amorphous La30Si27Ti25Sr18 oxide | an ML model of a learned potential | mass density ρm: 4.5 g/cc
Ce(001) on Sb2O3(100) (valentinite structure) | ML-r2SCAN+rVV10 with HSE06 band edges | electron barrier height: 0.7 eV
Ru (space group P63/mmc), dilute Au solute | ML-r2SCAN | enthalpy of dissolution of the solute from its elemental form: 1.5 eV
TiRh6Sc (space group Fm-3m), (100)-oriented surface | ML-RPBE | E_ads(H) from RPBE: -0.7 eV
amorphous Si81La7Sc6Ta6 oxynitride with 37% N | ML-r2SCAN (remark: a learned potential made the glass) | estimated electronic band gap taking tail states into account: 2.8 eV
BiLuO3/La0.5Y0.5ScO3 on SrTiO3(001) | an ML model of a dielectric-dependent hybrid+SOC (remark: this method failed a lab check) | valence band discontinuity ΔEv (positive if higher in BiLuO3): 1.1 eV
Al4Sb3As (space group P-43m), Cu on Sb's site | an ML model of the study of a defect (r2SCAN+rVV10, against HSE06's band edges) (remark: further charges may be stable) | E_form (mid-gap Fermi level, growth conditions favoring the defect): 2.2 eV
Ga0.625In0.375As/Al0.4375Ga0.5625As0.75Sb0.25 heterojunction, coherently strained to (001)-oriented InP | ML-HSE06+SOC (remark: this method failed a lab check) | conduction band discontinuity ΔEc (positive if higher in Al0.4375Ga0.5625As0.75Sb0.25): 0.7 eV
P6/mmm SrPd5(0001) covered by Pnma BaCl2(100) | ML-r2SCAN+rVV10 (remark: this method failed a lab check) | work per unit area to separate the interface into two free surfaces: 1.0 J/m2
Mo3Ge on 3C-SiC(110) | ML-r2SCAN with HSE06 band edges (remark: this method failed a lab check) | electron barrier height: 0.5 eV
non-crystalline arsenic-tellurium-selenium (24 at.% As, 63 at.% Te and 13 at.% Se) | an ML model of a learned potential | mass density ρm: 5.4 g/cc
Rb6Li3TiNbCr3F24 (space group P-1) | ML-r2SCAN+U | CBM effective mass: 34 m₀